ML-r2SCAN gives Ca5Zn4Sn in P4/mmm a longitudinal sound velocity of 4.23 km s⁻¹.
ML-r2SCAN predicts that Sr$_{4}$IrRh in No. 20 has a longitudinal sound velocity of 3.00 km s⁻¹.
ML-r2SCAN gives ZrMn$_{2}$Si$_{2}$ in No. 139 a longitudinal sound velocity of 6.92 km s⁻¹.
ML-r2SCAN+rVV10 predicts that Bi2SeS2 in R-3m has a longitudinal sound velocity of 2.99 km s⁻¹.